ML-r2SCAN gives CaTa4O11 (P6322) (temperature: 300) a κL (avg., isotopically pure, 300 K, r2SCAN-BTE) of 2.50 W m-1 K-1. ML-PBEsol gives Ti₆Si₂GeBr (No. 2) a ρ(300 K) of 67 μΩ cm. ML-r2SCAN gives Sr₂AcNpO₆ (No. 14) an effective mass of a hole (m*h) of 9.6 m0. ML-r²SCAN+rVV10 gives TlSn₂Sb (No. 6) a bulk modulus B of 40.8 GPa. ML-r2SCAN gives the (103) CaSn₂P₂ surface (No. 139) an E_vac − EF of 3.97 eV. ML-r2SCAN predicts that MgZn₂O₃ (No. 14) has an effective mass of a hole (m*h) of 2.07 m0. ML-r2SCAN predicts that GaCr3Se6 (P3m1) has a Drude plasma frequency of 0.45 eV. ML-r²SCAN with HSE06's shift gives Al₂O₃-CaO-SiO₂ glass (37.3 mol% SiO₂ and 24.2 mol% Al₂O₃, balance CaO) (remark: a learned potential made the glass; this method failed a lab check) a predicted E_Tauc of 6.08 eV. ML-HSE06 gives double perovskite Ca₂NbScO₆ a clamped-ion dielectric permittivity ε(∞) of 4.21. ML-r2SCAN gives Al₁₂Ga₂Ni₃Pt (No. 141) a bulk modulus B of 112 GPa. ML-r²SCAN+rVV10 gives HfO₂-TiO₂-Al₂O₃ glass (22 mol% TiO₂ and 9.9 mol% Al₂O₃, balance HfO₂) (remark: a learned potential made the glass) an elastic modulus of 147 GPa. ML-r2SCAN predicts that LaPrNiN₂ (No. 164) (remark: 4f levels left out) has a predicted energy gap of 0.00 eV. ML-HSE06 on a learned potential's paths gives vacancy-mediated Ti self-diffusion in TiTePbO₆ (No. 160) (ion charge: 1, path: the easiest) a migration barrier of 2.65 eV. ML-r²SCAN+rVV10 predicts that Si₀.₇₈Zr₀.₂₂OxNy glass (N/(N+O) = 0.33) (remark: a learned potential made the glass) has a ρ of 3.23 g/cm^3. ML-r2SCAN predicts that B in Al at 500 K has a Gibbs energy of GB segregation of -0.84 eV. ML-r2SCAN gives Sr4BeSi3B2O14 (P1) a bulk modulus B of 110 GPa. ML-r²SCAN+rVV10 with HSE06 band edges gives layered antiperovskite Na₄OI₂ (001) on a X₁-La₂SiO₅ (100) substrate a valence band offset of Na₄OI₂ with respect to La₂SiO₅ of 1.39 eV. ML-r2SCAN gives an Os₃Lu gate on ZrO₂, with 7 interfacial O atoms per nm² (remark: a learned potential made the glass; this method failed a lab check) an effective work function of 4.15 eV. ML-r²SCAN+rVV10 gives Al₁₂Sb₅P₇ (No. 122) (remark: without LO-TO splitting) a highest Γ-point phonon frequency of 455 cm^-1. ML-HSE06+D3 predicts that Rb₃Te₂S (No. 189) (remark: without LO-TO splitting) has a highest Γ-point phonon frequency of 384 cm^-1. ML-HSE06, on the structure from r²SCAN+U gives CdNiSiO₄ (No. 70) a clamped-ion dielectric permittivity ε(∞) of 3.53. ML-r²SCAN+rVV10 gives Ta₂O₅-La₂O₃-Nb₂O₅-TiO₂ glass (41.3 mol% La₂O₃, 8.7 mol% Nb₂O₅ and 7.7 mol% TiO₂, balance Ta₂O₅) (remark: a learned potential made the glass) an elastic modulus of 85 GPa. ML-HSE06 gives FeS2 (Pa-3) a predicted energy gap of 2.08 eV. ML-r2SCAN predicts that MnCu12Re3Ir6W2 (P4/mmm) has a Drude plasma frequency of 3.54 eV.